Learned estimates of DFT results (not first-principles results)

Calculations on NaAgAl2F8 (space group Amm2) with ML-HSE06 yield a predicted direct gap Eg^dir of 5.05 eV. With ML-r2SCAN+rVV10, we obtain for SrPbS2 (space group P4/nmm) an energy offset of the second conduction band from the first of 0.00 eV.